Machine-learning estimates for materials that may not exist

a-ZrO2 with a Ni3Ti metal gate was studied in ML-r²SCAN (remark: a learned potential made the glass; this method failed a lab check), where its metal gate effective work function equals 4.2 eV.
Within ML-r²SCAN, AlVCrCo10Ge6C (R3m, No. 160) is found to have a shear modulus of 85 GPa.
germanium tellurium silicon zirconium oxide glass (Ge0.53Te0.29Si0.12Zr0.06O2) was studied in ML-r²SCAN+rVV10 (remark: a learned potential made the glass), where its Young's modulus equals 54 GPa.
Within ML-r²SCAN, the W host with Pd solute at T = 700 K is found to have a Gibbs free energy of grain boundary segregation of -1.5 eV.
La2Si3Ga5 (Cccm, No. 66) was studied in ML-r²SCAN, where its ρ(300 K) equals 32 μΩ cm.
Within ML-r²SCAN+rVV10, In-Sn-Ga-O glass (cation ratio In:Sn:Ga = 54:28:18) (remark: a learned potential made the glass) is found to have a mass density (ρ) of 6.6 g/cm3.
The point defect S_i in silver aluminum disulfide (AgAlS2) (I-42d, No. 122) (at the defect's most favorable μ limit) was studied in ML-r²SCAN with HSE06 band edges (remark: further charges may be stable), where its defect formation enthalpy with the Fermi energy at midgap equals 1.7 eV.
Within ML-r²SCAN+U+rVV10, TlMnBr3 (Pnma, No. 62) is found to have a ΔH_f of -1.1 eV per atom.
Within ML-r²SCAN+rVV10, a TiTe2 contact to single-layer GeSe is found to have a rigid work of separation of 0.3 J/m^2.
The (001) facet of OsZn2C3 (Cmmm, No. 65) was studied in ML-r²SCAN, where its r²SCAN adsorption energy of N equals 0.6 eV.
cubic GaSb(110) on top of γ-Ca2GeO4(101) was studied in ML-r²SCAN+rVV10 (remark: this method failed a lab check), where its work of separation W_sep equals 0.6 J/m^2.
Within an ML model of the study of a defect (r²SCAN, against HSE06's band edges), the point defect Eu_Ga in ZnGaAsS (R3m, No. 160) (remark: further charges may be stable) is found to have a defect formation energy (DFE) with E_F at the center of the band gap, under defect-favoring growth conditions of 2.4 eV.